Surrogate-model predictions for real and hypothetical materials.

SrLaAlGeO6 in F-43m, (110) surface
functional: ML-r2SCAN
E_vac − E_VBM: 6.55 eV

LaY5N6 in C2/m
functional: ML-r2SCANh
static k value: 110

Mg5Se4S in Immm, Br on Se's site, in the growth that favours it most
functional: ML-r2SCAN with HSE06 band edges
remark: further charges may be stable
defect formation enthalpy with the Fermi energy at midgap: -0.64 eV

Ce(111) on TiSi(110) (FeB structure)
functional: ML-r2SCAN+rVV10
remark: this method failed a lab check
interfacial cleavage energy: 2.69 J/m2